- amorphous Te0.64Al0.36O1.346N0.316: ML-r²SCAN (remark: a learned potential made the glass) static dielectric constant 14.8
- Ba3CrO9Zn2 (#58): ML-r²SCAN bulk modulus 92 GPa
- cubic SrHg(100) deposited on orthorhombic lead zirconate (001): ML-r²SCAN+rVV10 with HSE06 band edges (remark: this method failed a lab check) electron barrier 0.08 eV
- amorphous Al44Hf32B24 oxide: ML-r²SCAN (remark: a learned potential made the glass) static dielectric constant 10.6
- Mg2Na3S6U (#12): ML-r²SCAN+rVV10 hole mass 19.7 m_e
- LiSrTe (#160): ML-r²SCAN+rVV10 bulk modulus 27.8 GPa
- hafnium silicate with a V3Ni metal gate: ML-r²SCAN (remark: a learned potential made the glass) unrelaxed work of separation 1.91 J/m²
- V2AlC on 3C-SiC(001): ML-r²SCAN with HSE06 band edges (remark: this method failed a lab check) electron barrier 0.30 eV
- Hf2Te3 (R-3), (0001) surface: ML-r²SCAN work function 3.43 eV
- two-layer CaBi2(H2O)2 slab: ML-r²SCAN+rVV10 (remark: this method failed a lab check) work of separation 0.383 J/m²
- F6InSc (#148), O(F): ML-r²SCAN with HSE06 band edges (remark: further charges may be stable) transition level above valence band (0/-1) 4.68 eV
- LaSbSrTe (#160), Nd(La), at the allowed chemical potentials that minimize its formation energy: ML-r²SCAN+rVV10 with HSE06 band edges (remark: further charges may be stable) formation energy with Fermi level in mid gap 0.08 eV
- AgAu4Ba (#51): ML-r²SCAN plasma frequency 4.31 eV
- Nb6Ag7Zn16 (Cmmm): ML-r²SCAN resistivity at 300 K 42.7 μΩ cm
- Co3N4Si (#31): ML-r²SCAN shear modulus 66 GPa
- Sr12Zr2VN12 (P21/c): ML-r²SCAN mean electron effective mass 0.97 electron masses
- GeO6Te2 (#14), P(Te): ML-DD-RSH-CAM (remark: further charges may be stable) transition level above valence band (0/-1) 3.21 eV
- amorphous Sb30Te13Se57: ML-r²SCAN with HSE06's shift (remark: a learned potential made the glass; this method failed a lab check) predicted Tauc gap 1.10 eV
- Y2Al4Ga5Au3 (P-3m1): ML-r²SCAN bulk modulus 93 GPa
- amorphous Si80La13Ga7 oxide: ML-r²SCAN (remark: a learned potential made the glass) static dielectric constant 6.14
- cubic actinium dihydride (111) deposited on enargite-type copper selenophosphate (110): ML-r²SCAN+rVV10 with HSE06 band edges (remark: this method failed a lab check) electron barrier 0.32 eV
- In2LaRh3 (#191), (20-21) surface plane: ML-r²SCAN work function 3.94 eV
- VBC4O8 (Pnma): ML-r²SCAN formation energy -1.50 eV per atom
- triiron silicide/gallium nitride (10-10) contact: ML-r²SCAN interface energy 2.63 J/m²